Surrogate-model predictions for real and hypothetical materials:

## a-GaO1.09As0.27 on a 4H-SiC substrate
ML-r²SCAN with hybrid band edges results
remark: a learned potential made the glass; this method failed a lab check
barrier height for electrons going from the semiconductor to the insulator: -1.02 eV

## UCsOS2 (space group P21/m)
ML-r²SCAN+rVV10 results
CBM effective mass: 18.3 m0

## C16H13FO2S (space group P-1)
ML-r²SCAN+rVV10 results
hole effective mass m_h*: 9.7 m0

## I4/mmm RbAgO(110) on P3221 SiO2(01-11)
ML-r²SCAN+rVV10 with HSE06 band edges results
barrier height for holes going from the film to the substrate: 3.98 eV

## yttrium sulfofluoride (space group Pmmn), (001) slab
ML-r²SCAN+rVV10 results
ionization potential (IP): 6.83 eV

## Pd3Pt13 intermetallic (space group P4/mmm), (114) slab
ML-RPBE results
E_ads of OH (RPBE): 0.76 eV

## interface of In0.625Al0.1875Ga0.1875As with InxGa1−xAs (x = 0.0625) grown on GaAs(001)
ML-HSE06 + SOC results
remark: this method failed a lab check
barrier height for electrons going from the first layer to the second layer: 0.18 eV

## Ta(110) on In2O3(11−20) (corundum structure)
ML-r²SCAN+rVV10 with HSE06 band edges results
n-type SBH: -0.71 eV